BaSrCa2Sb2O [I4mm] | ML-r2SCAN+rVV10 shifted to the HSE06 gap | double refraction at long wavelengths: 0.11
K2PuTe3 [C2/m] | ML-r2SCAN+rVV10 shifted to the HSE06 gap | double refraction at long wavelengths: 0.6